Properties predicted by machine learning for materials that may not exist

[ML-r2SCAN+rVV10] GeC2O4(010) surface (C2/c), from the bulk band edges: E_vac − E_VBM = 6.96 eV
[ML-r²SCAN] Na2Y3Al19Ge11 (Pmmm): room-temperature resistivity = 37.2 μΩ cm
[ML-r2SCAN+rVV10] Cu2TlS2 (I4/mmm): shear modulus of elasticity = 19.2 GPa
[ML-r²SCAN] Ta3O7F(110) surface (Cmm2): E_vac − E_VBM = 7.77 eV